Compound	Space group	Case	Method	Remark	Result
melt-quenched amorphous Ti22Si11.3O66.7	-	-	ML-r2SCAN+rVV10	a learned potential made the glass	mass density (ρ) 3.2 g/cm^3
W7Te12Se14	P3, trigonal	-	ML-HSE06	-	estimated VBM–CBM gap 1.2 eV
MnGa(001) deposited on Rb2PtS2(001)	-	-	ML-r2SCAN+rVV10	this method failed a lab check	work of separation W_sep 0.4 J m-2
GaAs3S5Cl4	P21/m, monoclinic	-	ML-r2SCAN+rVV10	-	effective mass of a hole (m*_h) 4 m_e
amorphous Y57Si37Al6 oxide	-	-	ML-HSE06	a learned potential made the glass	estimated bandgap with tail states 5.6 eV
La2CdPtO6	P21/c	La migration by the vacancy mechanism, charge: 2, path: the easiest	ML-HSE06 on a learned potential's paths	-	E_mig 2.4 eV
FrTh2As3	P-3m1, trigonal	-	ML-rev-vdW-DF2	-	formation enthalpy -1.1 eV per atom
CsLi2SbBr4Cl2	P-4m2, tetragonal	-	ML-r2SCAN+rVV10	-	effective mass of a hole (m*_h) 1.7 m_e
Ca2LaNbO6	R3, rhombohedral	zirconium replacing lanthanum	ML-r2SCAN with HSE06 band edges	further charges may be stable	(1+/0) thermodynamic transition level above the valence band edge 4.3 eV
Ba7BiS5	Cmcm, orthorhombic	-	ML-r2SCAN+rVV10	-	compression modulus 36 GPa
Y3Sc5TaAsN7	R-3m, rhombohedral	-	ML-r2SCAN	-	shear elastic modulus 126 GPa
CuHf2O5	C2/c, monoclinic	-	ML-r2SCAN	-	effective mass of a hole (m*_h) 7 m_e
Sc3FeC4 on 4H-SiC(0001)	-	-	ML-r2SCAN	-	areal energy density of the interface 1.6 J m-2
Ra3BeNb2O9	P63/mmc	-	ML-r2SCAN	-	κ_L (avg., isotopically pure, 300 K, r2SCAN-BTE) 2.7 W m-1 K-1
Mo(110) on SiC(10−10) (4H structure)	-	-	ML-r2SCAN+rVV10	this method failed a lab check	work of separation W_sep 4.1 J m-2
Ga2NAs	P-4m2, tetragonal	interstitial arsenic (As_i) diffusion, path: the easiest	ML-r2SCAN+rVV10 on a learned potential's paths	-	E_mig 0.7 eV
Ca3B2N4	Pm-3m, cubic	-	ML-r2SCAN+rVV10	-	compression modulus 98 GPa
Eu2AuGe3	Fmmm	(111) surface	ML-r2SCAN	-	electron work function 3.6 eV
BaZn(TiN2)2	Pbca, orthorhombic	-	ML-r2SCAN	-	low-frequency dielectric constant 21
single-layer MoSi2N4 on a molybdenum(111) electrode	-	-	ML-r2SCAN+rVV10 with HSE06 band edges	this method failed a lab check	n-type Schottky barrier height -0.1 eV
SrVO3	Pnma, orthorhombic	-	ML-HSE06	-	electronic part of the relative permittivity (ε_el) 5.5
ordered GaAs0.875P0.125	F-43m, cubic	native phosphorus interstitial	ML-r2SCAN with HSE06 band edges	further charges may be stable	(1+/0) thermodynamic transition level above the valence band edge 0.4 eV
cubic cadmium selenide (100)/red lead (100)	-	-	ML-r2SCAN+rVV10 with HSE06 band edges	-	VBO (CdSe relative to Pb3O4) 0.7 eV
Zr2RhAu6	C2/m, monoclinic	-	ML-r2SCAN	-	plasma frequency ω_p 3.4 eV
melt-quenched amorphous Si22.1Al11.1Ti3.7O53N10.1	-	-	ML-HSE06	a learned potential made the glass	estimated bandgap with tail states 3.6 eV
potassium zinc fluoride (110) deposited on silicon(111)	-	-	ML-r2SCAN+rVV10	this method failed a lab check	work of separation W_sep 1.5 J m-2
Tl2NiZnF6	Fm-3m	-	ML-r2SCAN	-	formation enthalpy -2.2 eV per atom
rhenium(0001) bonded to bismuth oxychloride (001) (matlockite type)	-	-	ML-r2SCAN+rVV10 with HSE06 band edges	-	n-type Schottky barrier height -0.1 eV
Hf18Zr10ScN5	Fm-3m, cubic	-	ML-PBEsol	-	compression modulus 127 GPa
2L-Ga2S3	-	-	ML-r2SCAN+rVV10	this method failed a lab check	ideal work of separation 0.27 J m-2
C8H10Mn3N8O10	P21/c	(001) surface, from the bulk band edges	ML-HSE06	-	VBM depth below vacuum 6.2 eV
Zn2ReNi2Sn2OsO12	R-3	-	ML-r2SCAN+U	-	compression modulus 188 GPa